These calculated values have been blurred a little, so none is exact

* cubic Y2O3, V_O-F_O pair: approximate HSE binding energy (positive if they attract) (F_O(+1) + v_O(0) → F_O–v_O(+1)) 0.12 eV
* bixbyite In2O3 (space group Ia-3), Ge on In's site next to W on In's site: approximate HSE binding energy (positive if they attract) (Ge_In(+1) + W_In(+3) → Ge_In–W_In(+4)) -0.96 eV
* o-HfO2 (space group Pca21), Sr_Hf-N_O pair: approximate HSE binding energy (positive if they attract) (between neutral defects) 2.64 eV
* corundum (Al2O3), Zr_Al-Ti_Al pair: approximate HSE binding energy (positive if they attract) (Ti_Al(0) + Zr_Al(+1) → Ti_Al–Zr_Al(+1)) 0.15 eV
* diamond cubic Si (space group Fd-3m), Al on Si's site next to C on Si's site: approximate HSE binding energy (positive if they attract) (Fermi level at the valence band's top) 0.98 eV
* beta-Si3N4, Ge_Si-B_Si pair: approximate HSE binding energy (positive if they attract) (Fermi level at the valence band's top) 0.38 eV
* zinc-blende InP (space group F-43m), Si_In-Si_In pair: approximate HSE binding energy (positive if they attract) (Fermi level at the valence band's top) -0.23 eV
* monoclinic ZrO2, N_O-Ca_Zr pair: approximate HSE (remark: the host may rearrange around N_O(+3)) binding energy (positive if they attract) (Ca_Zr(-2) + N_O(+3) → Ca_Zr–N_O(+1)) 2.22 eV
* InGaZnO4 (space group P2/m), N on O's site next to a vacancy of O, an ordered alloy: approximate HSE (remark: the host may rearrange around N_O–v_O(+7); N_O–v_O(+7) may not be converged; N_O(+5) may not be converged) binding energy (positive if they attract) (Fermi level at the valence band's top) -1.65 eV
* cubic diamond (C), C_i-P_C pair: approximate HSE (remark: the host may rearrange around P_C–C_i(-1)) binding energy (positive if they attract) (P_C(0) + C_i(-1) → P_C–C_i(-1)) 5.31 eV
* ordered Hf0.5Zr0.5O2 (space group Pc), V_O-C_O pair, ordered arrangement of the alloy atoms: approximate HSE (remark: the host may rearrange around C_O–v_O(+6); C_O–v_O(+6) may not be converged; the host may rearrange around C_O(+4)) binding energy (positive if they attract) (C_O(+4) + v_O(+2) → C_O–v_O(+6)) -0.65 eV
* low quartz (SiO2), N_O-C_O pair: approximate HSE binding energy (positive if they attract) (C_O(+1) + N_O(0) → C_O–N_O(+1)) 4.48 eV
* 4H-SiC, V_C-F_C pair: approximate HSE binding energy (positive if they attract) (F_C(+1) + v_C(-1) → F_C–v_C(0)) 1.86 eV
* diamond-cubic Ge (space group Fd-3m), Ga_Ge-Al_Ge pair: approximate HSE binding energy (positive if they attract) (Fermi level at mid-gap) -0.8 eV
* β-Ga2O3 (space group C2/m), Hf on Ga's site next to interstitial O: approximate HSE binding energy (positive if they attract) (Hf_Ga(+1) + O_i(+1) → Hf_Ga–O_i(+2)) -0.32 eV
* wurtzite AlN, V_N-Zr_Al pair: approximate HSE binding energy (positive if they attract) (between neutral defects) 2.65 eV